These notes report only estimates from a machine-learned model of what the named methods would give, not calculations or measurements. Some random noise has been added.

With estimated r²SCAN, the energy of segregation (dopant at the optimal interface site minus dopant in the semiconductor) for interstitial carbon in the interfacial region of Er5Si3/Si(111) (remark: an idealized interface) is -2.96 eV.
The value we adopt for the estimated HSE06 binding energy (positive if they attract) (between neutral defects) of the oxygen–niobium complex (O_Si–Nb_Si) in diamond cubic silicon is 2.34 eV.
For Sn at the Ga position paired with Sc at the Ga position (Sn_Ga–Sc_Ga) in GaSb, the estimated HSE06 binding energy (positive if they attract) (between neutral defects) is 0.85 eV.
Estimated binding energy E<sub>b</sub> (> 0 is attractive) for neutral defects for the (v<sub>Zr</sub> + S<sub>O</sub>) complex in monoclinic O<sub>2</sub>Zr (P2<sub>1</sub>/c) (estimated HSE06): 5.10 eV.
